Approximate values from a learned model for materials that may not exist (not first-principles results)

At the ML-r²SCAN level, PaRu2Al (P4/mmm) shows a formation enthalpy of -0.66 eV/atom.
According to ML-r²SCAN, Ti15MnSi16 (Cm) has an electron-phonon resistivity at 300 K of 60 μΩ-cm.